A tungsten-for-tantalum substitution in Ta₂Ni₃S₈ (tantalum nickel sulfide) (Pbam) was studied in ML-r²SCAN with HSE06 band edges (remark: further charges may be stable), where its ε(0/-) − E_v equals 1.3 eV. Within ML-HSE06 hybrid DFT, a fluorine-for-oxygen substitution in YCuO₂ (yttrium copper oxide) (P6₃/mmc) (remark: further charges may be stable) is found to have an ε(0/-) − E_v of 2.7 eV.